Surrogate-model predictions for known or invented materials (not simulated directly).

[ML-r2SCAN] intermetallic Ta₇Ga₂Pd [P-1]: shear modulus = 72 GPa
[ML-DD-RSH-CAM] WN₂O₇ [P-1], V_O center (remark: further charges may be stable): transition level above valence band (0/-1) = 4.4 eV
[ML-PBEsol] FeNbTe [F-43m]: bulk modulus = 174 GPa
[an ML model of a learned potential] non-crystalline Y₁₄.₅Si₁₄.₁Al₈.₆O₆₂.₈: density = 3.6 g/cm³
[an ML model of a dielectric-dependent hybrid+SOC] SrSnO₃/La₀.₅Y₀.₅Al₀.₂₅Sc₀.₇₅O₃ interface on a (001) K₀.₅Ag₀.₅Ta₀.₇₅Sb₀.₂₅O₃ substrate (remark: this method failed a lab check): hole barrier from the first layer into the second = -0.8 eV
[ML-r2SCAN] scandium gold germanide Sc₄Au₃Ge [R-3m], Ge and Au on each other's sites, charge: 0: energy to exchange two nearby atoms = 0.0 eV
[ML-r2SCAN and r2SCAN+rVV10] Cs₂NbCl₄F₂ [I4/mmm]: static dielectric constant = 5.5
[ML-r2SCAN+rVV10] TlTa3O8 [I212121], (013) surface: surface energy = 1.2 J/m2
[an ML model of a learned potential] amorphous Sb74Al22Ta4 oxide: density = 4.3 g/cm³
[an ML model of a dielectric-dependent hybrid+SOC] AgNbO₃/KTaO₃ interface on a (001) SrTiO₃ substrate (remark: this method failed a lab check): hole barrier from the first layer into the second = 1.1 eV
[ML-r2SCAN+rVV10] Cd₄Se₃O [P-43m]: predicted band gap = 0.3 eV
[ML-HSE06] K2PuTe2Br4 [P21/c]: predicted band gap = 1.0 eV
[ML-r2SCAN] potassium strontium copper fluoride K₂SrCu₃F₁₂ [R3m]: predicted band gap = 0.0 eV
[ML-r2SCAN+rVV10] CsSc4Se3 [Pmmm]: formation energy = -1.3 eV/atom
[ML-r2SCAN] intermetallic WV₄Al₃ [Pmmm]: plasma frequency = 2.5 eV
[ML-r2SCAN] RuLu/amorphous ZrO₂ interface (remark: a learned potential made the glass; this method failed a lab check): effective work function = 3.6 eV
[ML-r2SCAN] intermetallic Mg₂Pd₂ZnAl [Ibam]: bulk modulus = 90 GPa
[ML-r2SCAN] Li₅Sr₄Ta₅Tc₄O₂₇ [P4/mmm]: shear modulus = 108 GPa
[ML-r2SCAN+rVV10 with HSE06 band edges] cubic CdTe(111)A/antifluorite Na₂O(110) interface: valence offset (film less substrate) = 1.2 eV
[ML-r2SCAN+rVV10] film of hexagonal Hf(10-10) on trigonal IrGe₄(0001) (remark: this method failed a lab check): work of separation = 4.0 J/m²
[ML-r2SCAN+rVV10 with HSE06 band edges] Cu2CoSnSe4 [I-42m], Sn on Se's site, in the growth that favours it most (remark: further charges may be stable): formation energy with Fermi level in mid gap = 2.1 eV
[ML-r2SCAN with HSE06 band edges] GaSb(100) contacted by TiCu (remark: this method failed a lab check): electron barrier = 0.3 eV
[ML-r2SCAN] cerium indium nitride CeInN [Cmcm], neutral V_N center, N-rich growth conditions: formation energy = 2.9 eV
[ML-r2SCAN] zinc cadmium lead oxide Zn₆Cd₃Pb₂O₁₁ [P-1]: mean lattice thermal conductivity with one isotope of each element at 300 K by the Boltzmann equation in r2SCAN = 1.8 W/(m K)
[ML-r2SCANh] strontium thorium titanium oxide Sr₄ThTi₅O₁₆ [Cm]: formation energy = -3.5 eV/atom
[ML-r2SCAN+rVV10] W2MoS6 [P-6m2]: mean electron effective mass = 0.7 m_e
[ML-HSE06] Lu2(CN2)3 [R32]: electronic permittivity = 3.5
[ML-r2SCAN] cesium niobium sulfide CsNbS₂ [P6₃/mmc]: formation energy = -1.3 eV/atom
[ML-PBEsol] Ti2IrZn [Cmcm]: phonon-limited resistivity at 300 K = 56 μΩ cm
[ML-r2SCAN] fcc Rh, dilute Ti solute: heat of solution from its element = -2.7 eV
[ML-HSE06] Al2Mo3S12 [Pbcn], N on S's site (remark: further charges may be stable): transition level above valence band (0/-1) = 0.6 eV
[ML-r2SCAN] Re₃Be/amorphous ZrO₂ interface (remark: a learned potential made the glass): unrelaxed work of separation = 3.1 J/m²